Approximate values from a learned model (not first-principles results).

Formula & Space group & Theory & Spectral width of the indefinite-permittivity range [eV] \\
\hline
Al1 Lu1 Ni1 & P-62m & ML-r2SCAN meta-GGA & 0.000 \\
As6 Bi14 Cr7 Ni7 Sn5 & P-3m1 & ML-r2SCAN meta-GGA & 0.000 \\
Cu8 Fe4 Ge1 Si2 Te3 & P-62m & ML-r2SCAN meta-GGA & 0.000 \\
Au6 Ba1 Ca1 Y1 Zn12 & C2 & ML-r2SCAN meta-GGA & 0.000 \\
In2 La1 Zr1 & P4/mmm & ML-r2SCAN meta-GGA & 0.000 \\
Ti3Nb2Ru & Cmmm & ML-r2SCAN meta-GGA & 0.000 \\
As2 Bi3 Te2 & C2/m & ML-r2SCAN+rVV10 & 0.014 \\
Pt1 Se5 V2 & C2/m & ML-r2SCAN meta-GGA & 0.000 \\
Mg2 Pd2 Zn3 & C2/m & ML-r2SCAN meta-GGA & 0.000 \\
Cr3 N2 Si1 & P-3m1 & ML-r2SCAN meta-GGA & 0.000 \\
Au8 Hg3 Nb1 Zr3 & R-3m & ML-r2SCAN meta-GGA & 0.000 \\
Bi1 Pt2 Ru2 Ti2 Zn1 & P-4m2 & ML-r2SCAN meta-GGA & 0.000 \\
ScMn2 & I4/mmm & ML-r2SCAN meta-GGA & 0.000 \\
Hf2 Nb3 Sb1 Zr3 & I4mm & ML-r2SCAN meta-GGA & 0.000 \\
Al2 Mg3 W1 & P4/mmm & ML-r2SCAN meta-GGA & 0.000 \\
CaAg2Ni & Cmcm & ML-r2SCAN meta-GGA & 0.000 \\
Ca2 Rh1 Zn5 & Cmcm & ML-r2SCAN meta-GGA & 0.000 \\
Pr8 S3 Se1 Te4 & R-3m & ML-r2SCAN+rVV10 & 0.292 \\
Ta5Mo4Ni & P4/mmm & ML-r2SCAN meta-GGA & 0.000 \\
In1 Lu4 Np3 S3 Te3 & Pmc21 & ML-r2SCAN meta-GGA & 0.000 \\
Al2 Au1 Nb1 & P4/mmm & ML-r2SCAN meta-GGA & 0.000 \\
Ca2AlGeBi & Pmmn & ML-r2SCAN+rVV10 & 0.000 \\
Al1 Ca4 In2 & R-3m & ML-r2SCAN meta-GGA & 0.000 \\
Ag4 Ge1 Mg3 & R-3m & ML-r2SCAN meta-GGA & 0.000 \\
Co5 La1 & P6/mmm & ML-r2SCAN meta-GGA & 0.000 \\
Ge10 La7 Sc8 & Cmmm & ML-r2SCAN meta-GGA & 0.000 \\
Ir4 Si4 Sr3 & C2/m & ML-r2SCAN meta-GGA & 0.000 \\
C1 Cu1 Zr1 & C2/m & ML-r2SCAN meta-GGA & 0.000 \\
Bi2 Cs1 O1 S2 & P4/mmm & ML-r2SCAN meta-GGA & 0.896 \\
Au3 Ca3 In8 & P-6m2 & ML-r2SCAN meta-GGA & 0.000 \\
Sc2InIr2PtRh2 & Cmcm & ML-r2SCAN meta-GGA & 0.000 \\
Au3 Sc2 Te4 & C2/m & ML-r2SCAN meta-GGA & 0.018 \\